All values below are estimates from a machine-learned model of what the named method would give, not calculations or measurements. Some random noise has been added.

In the case of B on a host lattice site at the interface between MoIr and SiGe(001) (remark: an idealized interface), the best-site segregation energy (interface minus semiconductor interior) from estimated r2SCAN is -0.6 eV.
Result for Pd at an interstitial site at the interface between IrGa (relaxed from COD 1523837) and Si(111) (remark: an idealized interface), estimated r2SCAN level, interfacial segregation energy: -1.27 eV.
The estimated r2SCAN result for the segregation energy per dopant atom of the Te_Si substitutional defect at the interface of Si(111) with an overlayer of Y (remark: an idealized interface) is about -3.84 eV.
For a single B atom replacing Ge located at the Ge(001)/YPb3 boundary (remark: an idealized interface), the estimated r2SCAN segregation energy per atom (most stable interface position minus a position inside the semiconductor) is -0.6 eV.
Q: What is the estimated r2SCAN interface segregation energy (referenced to the dopant inside the semiconductor, negative if the best interface site attracts it) for the Pd interstitial at the interface between HfGe (FeB type) and Si(001) (remark: an idealized interface)? A: -1.78 eV.
Going by estimated r2SCAN, the best-site segregation energy (interface minus semiconductor interior) for substitutional S on the Si site at the plane of contact between PdAs2 and Si(001) (remark: an idealized interface) should be -2.2 eV.
The estimated r2SCAN data give the energy of segregation (dopant at the optimal interface site minus dopant in the semiconductor) for the Ti_i defect at the buried interface of NbGe2 (CrSi2 type)-covered Ge(110) (remark: an idealized interface) as about -2.7 eV.
[estimated r2SCAN] The segregation energy for an interface between Sc3Si5 and SiGe(001) containing interstitial Pd (remark: an idealized interface) is -2.2 eV.
Our estimated r2SCAN estimate of the best-site segregation energy (interface minus semiconductor interior) for substitutional Al on the Si site at the interface of Si(110) with an overlayer of FeCo2Si (remark: an idealized interface) is about -1.32 eV.
In estimated r2SCAN, the dopant segregation energy (positive if the dopant prefers the semiconductor interior to every interface site) associated with N occupying one Si site at the interface of SiGe(110) with an overlayer of Pb (remark: an idealized interface) is about -1.7 eV.
Result for the Sc5Si3/Ge(001) heterointerface hosting an interstitial S atom (remark: an idealized interface), estimated r2SCAN level, interfacial segregation energy (energy at the preferred interface site, taking the semiconductor interior as zero): -4.07 eV.
For substitutional Bi at the interface that SiGe(001) forms with amorphous Y2O3 (remark: an idealized interface; a learned potential made the glass), we find the estimated r2SCAN interface segregation energy (referenced to the dopant inside the semiconductor, negative if the best interface site attracts it) to be -1.03 eV.
Within estimated r2SCAN, the interfacial segregation energy (energy at the preferred interface site, taking the semiconductor interior as zero) for an extra Ru atom between lattice sites at the plane of contact between WSi2 and Si(001) (remark: an idealized interface) comes to -2.5 eV.
Property: energy of segregation (dopant at the optimal interface site minus dopant in the semiconductor); system: a single Ni interstitial where Ti meets Si(001) (remark: an idealized interface); estimated r2SCAN value: -1.8 eV.
Applied to substitutional S on the Ge site in the interfacial region of CuSe2/Ge(111) (remark: an idealized interface), estimated r2SCAN gives the segregation energy (final minus initial energy as the dopant leaves the semiconductor interior for the best interface site) as -1.3 eV.
